Estimates for ideal, clean interfaces

With ML-r2SCAN+rVV10, we obtain for R-3m CuInO2(01-12) on I-42d AgInSe2(110) an ideal work of separation of 0.9 J/m^2.
Calculations on a ZrC (100)/BAs (100) junction with ML-r2SCAN+rVV10 (remark: this method failed a lab check: work of separation) yield an ideal work of separation of 2.9 J/m^2.
With ML-r2SCAN+rVV10, we obtain for a Ru₂B₃ (101̄1)/HfH₂ (101) junction an ideal work of separation of 3.7 J/m^2.
With ML-r2SCAN+rVV10, we obtain for an YNi₂ (110)/TaS₂ (0001) junction an ideal work of separation of 2.6 J/m^2.